Within ML-r2SCAN+rVV10 shifted to the HSE06 gap, C10Sr14MgBr4O8 in P-1 is found to have a direct absorption at 589 nm of 0 per μm.

Within ML-r2SCAN+rVV10, Ba7Mg6Sn2Te15 in I4mm (at 300 K) is found to have a heat capacity weighted anharmonic linewidth percent of frequency of 3.6.

Within ML-r²SCAN, CePdAl4 in Cmmm is found to have a lead of parallel spins over the best other order of -10 meV per magnetic atom.

the La4Ge2PPd3(210) surface in P4/mmm was studied in ML-r2SCAN+rVV10, where its tensile surface stress averaged over directions equals 0.7 N/m.

the NdRuSn(100) surface in Pnma was studied in ML-r²SCAN, where its tensile surface stress averaged over directions equals 1.4 N/m.

Sr4ZnTiTa2O12 in C2221 was studied in ML-r2SCAN shifted to the HSE06 gap, where its direct absorption at 589 nm equals 0 per μm.

Within ML-HSE, the BaV4O9(100) surface in P2/c (from the bulk band edges) is found to have an electron affinity of 2.1 eV.

Within ML-r²SCAN, TaCoNi2 in R-3m is found to have a highest phonon frequency of 311 cm-1.

Al4Ni2Ge2As in P4/nmm was studied in ML-r²SCAN, where its largest atomic moment equals 0.22 μB.

Within ML-r²SCAN, Zr2Sc2Pd6Ru2Pt3 in P21/m is found to have a resistivity times mean free path of 18 ×10⁻¹⁶ Ω m².

Within ML-r²SCAN, LiAlGe in F-43m is found to have a r2SCAN gap without the coupling of 0.3 eV.

Nb2Rh3Ir in Cmmm was studied in ML-r²SCAN, where its interband ε2 (1.5 eV) equals 43.